Q: What does ML-r2SCAN+rVV10 give for P63mc ZnO(10-10) on P-3m1 CaCd2As2(0001) (remark: this method failed a lab check)?
A: The interfacial work of separation is 1.12 J m-2.

Q: What does ML-DFT (r2SCAN) give for Ba2PCl (0001) (No. 166)?
A: The ionisation energy is 3.98 eV.

Task: estimate the ML-r2SCAN+rVV10 result for Tl2HfSe3 (No. 154).
Answer: shear modulus of elasticity 17.4 GPa

Task: estimate the ML-r2SCAN+rVV10 with HSE06 band edges result for the point defect Al_Mg in La2MgZnTe5 (No. 36) (in the growth that favours it most) (remark: further charges may be stable).
Answer: E_form (EF at midgap) 0.30 eV

Task: estimate the ML-r2SCAN+U result for Be15MoO16 (No. 121).
Answer: enthalpy of formation -2.81 eV per atom

Task: estimate the ML-DFT (r2SCAN) result for a neutral O vacancy in Ba7SrBi4As4O24 (C2/c) (O-rich).
Answer: ΔEf 2.65 eV

Q: What does ML-hybrid DFT (HSE06) give for BaMg3Sc2Nb2O12 (No. 146)?
A: The predicted band gap is 5.09 eV.

Q: What does ML-r2SCAN with HSE06's shift give for a-Al0.69Zr0.31O1.655 (remark: a learned potential made the glass; this method failed a lab check)?
A: The predicted band gap energy by the Tauc method is 5.51 eV.

Q: What does ML-HSE06+SOC give for the ZnSSe (Se fraction 0.75)/AlAs heterojunction grown on GaAs(110) (remark: this method failed a lab check)?
A: The conduction band offset ΔEc (positive if lower in ZnS0.25Se0.75) is 0.21 eV.

Q: What does ML-HSE06 on a learned potential's paths give for vacancy-mediated Zn self-diffusion in ZnGaAlS4 (No. 82) (ion charge: 2, path: the easiest)?
A: The diffusion energy barrier is 1.16 eV.

Task: estimate the ML-DFT (r2SCAN) result for a WIr3/ZnSe(110) Schottky contact.
Answer: interface energy E_int 1.96 J m-2

Task: estimate the ML-r2SCAN+rVV10 result for a-S63Sb30Se7 (remark: a learned potential made the glass).
Answer: modulus of elasticity 19.2 GPa